According to ML-r2SCAN+rVV10, amorphous Si50W31N19 oxide (remark: a learned potential made the glass) has an E_form of -2.4 eV atom⁻¹.
At the ML-r2SCAN+rVV10 level, tungsten carbide-type MoC(10−11) covered by Co(0001) (remark: this method failed a lab check) shows a work of separation W_sep of 3.9 J/m^2.
According to ML-r2SCAN+rVV10, a (100)-oriented MnCo3S4 surface (space group P-43m) has a specific surface energy of 0.7 J/m^2.
At the ML-r2SCAN+rVV10 with HSE06 band edges level, antifluorite-type Li2O(111) covered by W(110) shows an n-type SBH of 5.0 eV.
At the ML-r2SCAN with HSE06's shift level, amorphous Ba53Hf47 oxide (remark: a learned potential made the glass; this method failed a lab check) shows a predicted optical gap E_opt from Tauc extrapolation of 5.0 eV.
According to ML-r2SCAN and r2SCAN+rVV10, ScCaYSe4 (space group Imma) has a static ε_r of 14.
At the ML-DD-RSH-CAM level, a Br(Se) center in CsAs2Se3 (space group Pnma) (remark: further charges may be stable) shows an ε(1+/0) − E_v of 1.4 eV.
According to ML-r2SCAN, Bi11CrF36 (space group Cmc21) has an average electron effective mass of 16 mₑ.